These calculated values have been blurred a little, so none is exact.

In the approximate r²SCAN+rVV10 description of the silver (100)/1L molybdenum ditelluride contact, the unrelaxed separation energy per unit area is about 1.21 J/m2.
Within the approximate hybrid DFT (HSE06) approximation, the metastable trap level Et − Ev (-1/-2) for the Ga–Si complex (Ga_{Al}–Si_{Al}) in corundum (alumina) takes the value about 7.37 eV.
Within the approximate hybrid DFT (HSE06) approximation, the pairing energy for neutral pair from neutral constituents (positive if bound) for the vacancy–H complex (v_{Si}–H_{i}) in low quartz (silica) takes the value 5.0 eV.
With exchange and correlation described by approximate DFT (r2SCAN), the metastable trap level Et − Ev (+1/0) for the N–Si complex (N_{As}–Si_{Ga}) in zinc-blende gallium arsenide (F-43m) is 1.3 eV.
For a system consisting of CrSi2-type tantalum digermanide (10-10) with a monoclinic tantalum diarsenide (20-1) overlayer, the approximate r²SCAN+rVV10 work of separation is about 2.00 J/m2.
We report the approximate HSE06 (VASP, unrelaxed) ΔSBH for electrons for In_Si at the a-Ti0.62(Si,Ge)0.38/Si0.5Ge0.5 contact (sample 1, plane 3, site 1, neighbours: 2 Ge, 2 Si) as 0.5 eV.
Checked the approximate HSE06 + SOC valence-band offset (Al0.3125Ga0.6875As minus ZnSe0.9375Te0.0625) for the interface of AlxGa1−xAs (x = 0.3125) with ZnSe1−xTex (x = 0.0625), pseudomorphic on Ge(110) and got 0.68 eV.
